Rough figures, taken from calculations and perturbed at random.

According to approximate HSE, the energy at the As site in bulk In0.5Ga0.5As relative to the main interface site for the N-on-As substitutional defect at the interface of In0.5Al0.5As on (001)-oriented In0.5Ga0.5As (1.44·10¹⁴ at./cm²) equals 0.63 eV.
For Se in place of As at the interface of AlAs on GaAs(001) (1.56×10¹⁴ per cm²), the energy at the As site in bulk AlAs relative to the main interface site at the approximate HSE level of theory is -0.04 eV.
Note that the approximate r²SCAN E(As site, 7th In0.5Ga0.5As atomic layer) − E(main interface site) for Bi in place of As at the interface of In0.5Al0.5As on In0.5Ga0.5As(001) (1.44×10¹⁴ per cm²) is about -0.01 eV.
If approximate r²SCAN is used for Ga- or In-site Fe at the In0.5Ga0.5As-on-InP(001) interface (1.43·10¹⁴ at./cm²), the resulting E_rel (Ga site, In0.5Ga0.5As atomic layer 2, main interface site = 0) is about 0.04 eV.
The approximate r²SCAN number for the E(In site, 7th InP atomic layer) − E(main interface site) of Al- or In-site Zn at the In0.5Al0.5As-on-InP(001) interface (1.43·10¹⁴ at./cm²) is about 0.06 eV.
Density functional theory with approximate r²SCAN puts the E(Sb site, 7th GaSb atomic layer) − E(main interface site) for the S-on-Sb substitutional defect at the interface of InAs on (001)-oriented GaSb (1.33·10¹⁴ at./cm²) at 0.32 eV.
Our approximate HSE estimate of the ΔE (interstitial in Si0.25Ge0.75 interior minus main interface site) for interstitial copper at the interface of germanium grown on (001)-oriented Si0.25Ge0.75 (1.59·10¹⁴ at./cm²) (remark: another sort of site lies lower; the alloy is an ordered stand-in) is -0.01 eV.
System: Tl in place of Ge or Si at the interface of Ge on Si(001) (1.69×10¹⁴ per cm²); functional: approximate r²SCAN; ΔE (substituting for Si in Si atomic layer 2, relative to the main interface site): about 0.35 eV.
For interstitial chlorine at the interface of germanium grown on (001)-oriented Si0.25Ge0.75 (1.59·10¹⁴ at./cm²) (remark: another sort of site lies lower; the alloy is an ordered stand-in), the ΔE (interstitial in Si0.25Ge0.75 interior minus main interface site) expected from approximate HSE is about 0.02 eV.
Within the approximate HSE approximation, the impurity energy on the As sublattice in the first atomic plane of In0.5Ga0.5As, referenced to the principal interfacial site for the Se-on-As substitutional defect at the interface of In0.5Al0.5As on (001)-oriented In0.5Ga0.5As (1.44·10¹⁴ at./cm²) takes the value about 0.1 eV.
Question: For substitutional Te on Ge or Si sites at the Si0.5Ge0.5/Si(110) interface (1.19·10¹⁴ at./cm²) (remark: the alloy is an ordered stand-in), what is the impurity energy on the Ge sublattice in the first atomic plane of Si0.5Ge0.5, referenced to the principal interfacial site in approximate r²SCAN? Answer: -0.02 eV.
Within approximate r²SCAN, the impurity energy on the Si sublattice in the first atomic plane of Si0.5Ge0.5, referenced to the principal interfacial site for substitutional In on Ge or Si sites at the Si0.5Ge0.5/Si(110) interface (1.19·10¹⁴ at./cm²) (remark: the alloy is an ordered stand-in) comes to about 0.08 eV.
[approximate r²SCAN] The E(Ga site, 4th atomic layer of GaAs) − E(main interface site) for Sc in place of Ga or In at the interface of In0.5Ga0.5P on GaAs(001) (1.56×10¹⁴ per cm²) is about 0.3 eV.
Estimated ΔE (substituting for Ge in Ge atomic layer 2, relative to the main interface site) for the GaAs/Ge(110) heterojunction with Pb replacing an interfacial Ge atom (1.46·10¹⁴ at./cm²) (approximate r²SCAN): 0.09 eV.
Checked the approximate HSE substitutional impurity energy in the first atomic plane of germanium, referenced to the principal interfacial site for the GaAs/Ge(001) interface containing Cu interstitials (1.55·10¹⁴ at./cm²) (remark: another sort of site lies lower) and got about -0.33 eV.
